ML-r2SCAN predicts that Cu3W on amorphous HfO2 (remark: a learned potential made the glass; this method failed a lab check) has an effective work function (EWF) of 4.0 eV.

ML-r2SCAN+rVV10 predicts that amorphous Hf–Si–O–N (17.6 at.% Hf, 17.6 at.% Si, 53.8 at.% O and 11 at.% N) (remark: a learned potential made the glass) has an E_form of -3.0 eV per atom.

ML-r2SCAN, quasi-harmonic to first order gives CuNi3O7 (No. 2) a direction-averaged linear expansion coefficient αL(300 K) computed with the r2SCAN functional of 7 ×10⁻⁶ K⁻¹.

ML-r2SCAN gives CsCuAl2Se4 (No. 156) (temp. 300 K) a lattice thermal conductivity κl in the absence of isotopic disorder of 2.0 W/(m K).

ML-r2SCAN, quasi-harmonic to first order predicts that Zr2TaTiV2P4C2 (No. 166) has a direction-averaged linear expansion coefficient αL(300 K) computed with the r2SCAN functional of 7 ×10⁻⁶ K⁻¹.

ML-r2SCAN gives RbZn6B5Te3S11 (No. 4) a hole eff. mass of 1.7 m_0.

ML-r2SCAN gives Ba3Re on amorphous Al2O3 (remark: a learned potential made the glass) an unrelaxed work of separation of 2.3 J/m2.

ML-HSE06 predicts that selenium-site nitrogen in ordered GeSe0.5S0.5 (No. 26) (remark: further charges may be stable) has an ε(−1/0) − Ev of 0.2 eV.

ML-r2SCAN gives Li6Sn8SbBr24 (1 0 0) (No. 15) an ionisation energy of 5.7 eV.

ML-r2SCAN predicts that Ra4Ce3HfO12 (10-14) (No. 167) has a surface energy per unit area of 1.0 J/m2.

ML-r2SCAN predicts that amorphous Si–Al–O (32.5 at.% Si, 1 at.% Al and 66.5 at.% O) (remark: a learned potential made the glass) has an E_form of -2.9 eV per atom.

ML-r2SCAN predicts that In2Mg2HP3 (No. 194) has an ε(0) of 19.

ML-HSE06 predicts that V on Mg's site in MgSb2O4 (P42/mbc) (remark: further charges may be stable) has an ε(0/+1) − Ev of 2.6 eV.

ML-HSE06 gives SrAlAgFeO6 (No. 1) a predicted energy gap of 1.5 eV.

ML-r2SCAN+U+rVV10 gives Rb2GdScMn2Br12 (P312) an electron effective mass m* of 29 m_0.

ML-r2SCAN+rVV10 with HSE06 band edges predicts that BaMgF4(010) contacted by Ni3Si(100) (remark: this method failed a lab check) has a barrier height ΦBn of 3.0 eV.

ML-r2SCAN+rVV10, quasi-harmonic to first order gives BiP (Pc) a direction-averaged linear expansion coefficient αL(300 K) computed with the r2SCAN functional of 11 ×10⁻⁶ K⁻¹.

ML-r2SCAN predicts that PtHfTeSe6 (No. 164) has an intrinsic resistivity at 300 K of 104 μΩ cm.

ML-r2SCAN predicts that RaIn4Se7 (0 1 0) (No. 7) has a surface energy per unit area of 0.4 J/m2.

ML-HSE06 gives Tl2CaCl8 (C2/m) a predicted energy gap of 3.2 eV.

ML-r2SCAN gives Sr5Ta4O15 (P-3c1) (remark: without LO-TO splitting) a top zone-centre optical mode of 882 cm-1.

ML-r2SCAN+rVV10 with HSE06 band edges predicts that interstitial F in MgCdZn2Te4 (I-42m) (in the growth that favours it most) (remark: further charges may be stable) has a formation energy (EF = Eg/2) of 1.3 eV.

ML-HSE06 + SOC gives the interface of Ga0.875Al0.125As with Ga0.25Al0.75As grown on Ge(110) (remark: this method failed a lab check) a valence band offset ΔEv (positive if lower in the second layer) of 0.4 eV.

ML-PBE0 gives Ba7SrCaPd12O15(GeN2)6N8 (P1) an ε(0) of 14.

ML-r2SCAN gives Ba18PdPt5Rh3Au (No. 146) a G of 9 GPa.

ML-r2SCAN gives amorphous SiO2/HfO2 with a mixed-oxide dipole layer (75% Ge, 25% Ag) (remark: a learned potential made the glass; this method failed a lab check; the HfO2 is largely crystalline) a Vt shift of -0.49 V.

ML-r2SCAN+rVV10 gives AlP(110) on top of B6As(10-11) (remark: this method failed a lab check) a work of separation of 2.6 J/m2.

ML-r2SCAN gives ScPd3Pt (0 0 1) (No. 12) a work function of 4.8 eV.

ML-r2SCAN+rVV10 gives Ti2NiPdAs2 (No. 160) a predicted energy gap of 0.1 eV.

ML-r2SCAN predicts that a neutral vacancy on the sulfur sublattice in Y6Ge3S14 (No. 143) (sulfur chemical potential at its upper limit) has an E_f of 1.7 eV.

ML-r2SCAN gives HoLu3TeO5 (No. 12) an isotropic average of the lattice thermal conductivity tensor at 300 K without isotopic disorder (phonon Boltzmann equation, r2SCAN meta-GGA) of 6 W/(m K).

ML-r2SCAN predicts that Ca2Ti7O16 (No. 148) has an ε(0) of 70.